Neural-network predictions for materials that may not exist (not calculations)

Formula, Symmetry, Method, Estimated E_g^dir [eV]
RbSi2O3(AsO4), P42/m, ML-HSE06, 5.95
orthorhombic P₄O₃S₃, "Pmc2₁, No. 26", ML-HSE06, 3.15
cubic Rb₆CdCl₈, "Fm3̄m, No. 225", ML-HSE06, 5.55
orthorhombic Mn₂V₂SiGeO₈, "Imma, No. 74", ML-r2SCAN+U, 1.82